HgAu$_2$SO$_3$ (Pmm2) was studied in ML-r2SCAN, where its electronic contribution to the dielectric constant equals 6.27.
Within ML-r2SCAN, Be$_2$SnSiP$_4$ (I$\bar{4}$) is found to have a high-frequency dielectric constant ε$_∞$ (r2SCAN) of 9.3.
CuAu2O4 (Cmmm) was studied in ML-r2SCAN, where its high-frequency dielectric constant ε$_∞$ (r2SCAN) equals 6.68.
Within ML-HSE06, PSbS$_2$ (P1) is found to have an electronic contribution to the dielectric constant of 7.65.
Rb$_4$Ta$_3$NbO$_{12}$ (R3) was studied in ML-r2SCAN, where its electronic contribution to the dielectric constant equals 4.25.
Within ML-r2SCAN and r2SCAN+rVV10, CsYCdSe$_3$ (Cmcm) is found to have an electronic contribution to the dielectric constant of 5.09.
Within ML-HSE06, Li$_2$InVF$_6$ (P2/m) is found to have an electronic contribution to the dielectric constant of 2.65.
Tl$_2$V$_2$NiGe$_2$O$_{10}$ (Pnma) was studied in ML-HSE06, where its electronic contribution to the dielectric constant equals 3.83.
KAsF$_6$ (R$\bar{3}$) was studied in ML-r2SCAN, where its electronic contribution to the dielectric constant equals 1.94.
Within ML-r2SCAN and HSE06, Mg2V4Ni3HgBi2O16 (P-1) is found to have an electronic contribution to the dielectric constant of 4.92.
FeCrO$_2$F$_2$ (Pmm2) was studied in ML-HSE06, where its electronic contribution to the dielectric constant equals 3.73.
Cs$_2$C$_2$ (P$\bar{6}$2m) was studied in ML-r2SCANh, where its electronic contribution to the dielectric constant equals 2.86.